The ML-estimated heat of formation of the Zn-Tl compound ZnTl has a value of 0.04 eV atom⁻¹.